1. In0.75Al0.25As0.875Sb0.125/GaP on Al0.875Ga0.125As(001): ML-HSE06 with spin–orbit coupling (remark: this method failed a lab check) CBM of GaP relative to In0.75Al0.25As0.875Sb0.125 0.3 eV
2. GaN/In0.125Al0.25Ga0.625N on Al0.5Ga0.5N(10−10): ML-HSE06 with spin–orbit coupling (remark: this method failed a lab check) CBM of In0.125Al0.25Ga0.625N relative to GaN -0.1 eV
3. CdTe/CdMgTe (Cd fraction 0.3125), pseudomorphic on MgSe0.1875Te0.8125(110): ML-HSE06 with spin–orbit coupling (remark: this method failed a lab check) CBM of Cd0.3125Mg0.6875Te relative to CdTe 0.6 eV
4. InGaAs (In fraction 0.125)/AlGaP (Al fraction 0.9375), pseudomorphic on GaAs(110): ML-HSE06 with spin–orbit coupling (remark: this method failed a lab check) CBM of Al0.9375Ga0.0625P relative to In0.125Ga0.875As 0.0 eV
5. In0.6875Al0.3125As0.3125Sb0.6875/InP on InP(001): ML-HSE06 with spin–orbit coupling (remark: this method failed a lab check) CBM of InP relative to In0.6875Al0.3125As0.3125Sb0.6875 -0.3 eV
6. CdMgSe (Cd fraction 0.3125)/Hg0.5625Zn0.25Mg0.1875S, pseudomorphic on InP(110): ML-HSE06 with spin–orbit coupling (remark: this method failed a lab check) CBM of Hg0.5625Zn0.25Mg0.1875S relative to Cd0.3125Mg0.6875Se -1.1 eV
7. GaAs/Hg0.625Zn0.25Mg0.125S, pseudomorphic on GaAs(001): ML-HSE06 with spin–orbit coupling (remark: this method failed a lab check) CBM of Hg0.625Zn0.25Mg0.125S relative to GaAs -0.9 eV
8. In0.125Ga0.875P0.75Sb0.25/InGaSb (In fraction 0.6875), pseudomorphic on In0.3125Ga0.6875Sb(001): ML-HSE06 with spin–orbit coupling (remark: this method failed a lab check) CBM of In0.6875Ga0.3125Sb relative to In0.125Ga0.875P0.75Sb0.25 0.3 eV
9. InGaAs (In fraction 0.3125)/In0.625Ga0.375As0.9375P0.0625, pseudomorphic on InP(001): ML-HSE06 with spin–orbit coupling (remark: this method failed a lab check) CBM of In0.625Ga0.375As0.9375P0.0625 relative to In0.3125Ga0.6875As -0.1 eV
10. GaSb/In0.0625Al0.9375P0.125Sb0.875, pseudomorphic on GaSb(110): ML-HSE06 with spin–orbit coupling (remark: this method failed a lab check) CBM of In0.0625Al0.9375P0.125Sb0.875 relative to GaSb 0.4 eV
11. AlGaAs (Al fraction 0.875)/In0.4375Ga0.5625As0.9375P0.0625, pseudomorphic on GaAs(001): ML-HSE06 with spin–orbit coupling (remark: this method failed a lab check) CBM of In0.4375Ga0.5625As0.9375P0.0625 relative to Al0.875Ga0.125As -0.5 eV
12. Al0.5625Ga0.4375As0.1875Sb0.8125/Al0.1875Ga0.8125Sb on In0.75Ga0.25As(001): ML-HSE06 with spin–orbit coupling (remark: this method failed a lab check) CBM of Al0.1875Ga0.8125Sb relative to Al0.5625Ga0.4375As0.1875Sb0.8125 -0.1 eV
13. ZnSe/AlAsSb (Sb fraction 0.9375), pseudomorphic on InP(001): ML-HSE06 with spin–orbit coupling (remark: this method failed a lab check) CBM of AlAs0.0625Sb0.9375 relative to ZnSe 0.5 eV
14. GeSn (Sn fraction 0.0625)/In0.0625Al0.8125Ga0.125As0.4375P0.5625, pseudomorphic on GaAs(001): ML-HSE06 with spin–orbit coupling (remark: this method failed a lab check) CBM of In0.0625Al0.8125Ga0.125As0.4375P0.5625 relative to Ge0.9375Sn0.0625 -0.1 eV
15. InGaN (In fraction 0.125)/AlN, pseudomorphic on GaN(0001): ML-HSE06 with spin–orbit coupling (remark: this method failed a lab check) CBM of AlN relative to In0.125Ga0.875N 1.7 eV
16. ZnO/InAlN (In fraction 0.0625), pseudomorphic on GaN(0001): ML-HSE06 with spin–orbit coupling (remark: this method failed a lab check) CBM of In0.0625Al0.9375N relative to ZnO 1.4 eV
17. In0.1875Al0.8125As/CdS0.5625Se0.4375 on InP(001): ML-HSE06 with spin–orbit coupling (remark: this method failed a lab check) CBM of CdS0.5625Se0.4375 relative to In0.1875Al0.8125As -0.9 eV
18. InGaAs (In fraction 0.4375)/InAs, pseudomorphic on InP(001): ML-HSE06 with spin–orbit coupling (remark: this method failed a lab check) CBM of InAs relative to In0.4375Ga0.5625As -0.2 eV
19. In0.5625Ga0.4375As0.5625Sb0.4375/In0.1875Al0.5625Ga0.25As0.5625Sb0.4375 on GaSb(001): ML-HSE06 with spin–orbit coupling (remark: this method failed a lab check) CBM of In0.1875Al0.5625Ga0.25As0.5625Sb0.4375 relative to In0.5625Ga0.4375As0.5625Sb0.4375 0.6 eV
20. In0.5Al0.1875Ga0.3125As/In0.4375Ga0.5625As0.3125P0.6875, pseudomorphic on In0.875Al0.125P(001): ML-HSE06 with spin–orbit coupling (remark: this method failed a lab check) CBM of In0.4375Ga0.5625As0.3125P0.6875 relative to In0.5Al0.1875Ga0.3125As 0.2 eV
21. InGaAs (In fraction 0.3125)/InAsP (P fraction 0.375), pseudomorphic on InP(001): ML-HSE06 with spin–orbit coupling (remark: this method failed a lab check) CBM of InAs0.625P0.375 relative to In0.3125Ga0.6875As 0.0 eV
22. GaAs0.875P0.125/AlP on InAs(001): ML-HSE06 with spin–orbit coupling (remark: this method failed a lab check) CBM of AlP relative to GaAs0.875P0.125 0.2 eV
23. Hg0.1875Zn0.25Cd0.4375Mg0.125Te/CdTe, pseudomorphic on CdTe(001): ML-HSE06 with spin–orbit coupling (remark: this method failed a lab check) CBM of CdTe relative to Hg0.1875Zn0.25Cd0.4375Mg0.125Te 0.1 eV
24. In0.1875Ga0.8125As0.3125Sb0.6875/InAlSb (In fraction 0.125), pseudomorphic on GaSb(001): ML-HSE06 with spin–orbit coupling (remark: this method failed a lab check) CBM of In0.125Al0.875Sb relative to In0.1875Ga0.8125As0.3125Sb0.6875 0.8 eV